Machine-learning estimates (not calculations)

When Fm-3m Au(100) on F-43m AlP(110) is calculated with ML-r²SCAN+rVV10 with HSE06 band edges (remark: this method failed a lab check), the Schottky barrier to the conduction band is 0.93 eV. We ran ML-r²SCAN+rVV10 with HSE06 band edges on Cu (111) on SrCuAs (0001) (remark: this method failed a lab check) and found that its Schottky barrier to the conduction band is 0.86 eV.